These calculated values have been blurred a little, so none is exact.

With exchange and correlation described by approximate r²SCAN, the migration barrier (along [0 1 0]) for migration of the Ag interstitial in β-Ga₂O₃ (No. 12, singly positive) is about 0.22 eV.
Checked the approximate HSE06 migration barrier (within the (1 0 0) plane) for diffusion of the Cl_O-Va_O complex in monoclinic ZrO₂ (No. 14, triply positive) and got about 1.6 eV.
The top of the highest hop in which the guest moves that approximate HSE06 assigns to diffusion of the N_O-Va_O complex in wurtzite ZnO (No. 186, singly positive) is about 1.1 eV.
With approximate HSE06, the migration barrier (in all three dimensions) for migration of the Cr interstitial in fluorite-type CaF₂ (No. 225, triply positive, unpaired electrons: 3) is about 2.36 eV.
Using approximate PBE0, we find that the binding energy (positive if they attract) (Ti_Si(-1) + H_i(-1) → Ti_Si–H_i(-2)) for H in an interstitial position paired with a Ti dopant on a Si site in β-Si₃N₄ (No. 176) is about -0.1 eV.
The value we adopt for the approximate r²SCAN segregation energy per defect of a Σ7(123) grain boundary in W with H in hole 2 is about -1.20 eV.
Using approximate r²SCAN+rVV10 with HSE06 band edges, we find that the electron barrier from the lower sheet into the upper for monolayer MgBr₂ stacked on monolayer WSe₂ is about 1.41 eV.
For a system consisting of Si₀.₄₃₇₅Ge₀.₅Sn₀.₀₆₂₅/Ge (substrate: Ge(001)), the approximate HSE06+SOC electron barrier from the first layer into the second is 0.13 eV.
Q: What is the approximate HSE06 transition level above valence band (+6/+5) for a N dopant on an O site paired with a Ge dopant on a La site in A-La₂O₃ (remark: Ge_La–N_O(+6) may not be converged; Ge_La–N_O(+5) may not be converged)? A: 1.60 eV.
In this work, the electron barrier from the first layer into the second for GaP/AlGaP (25% Al) (substrate: GaP(001)) at the approximate HSE06+SOC level is about -0.2 eV.
System: Mg migration by the vacancy mechanism in Cu (Fm-3m, fcc, on Cu's site, paired with a vacancy of Cu); functional: approximate r²SCAN; solute-vacancy binding energy (positive if they attract): 0.21 eV.
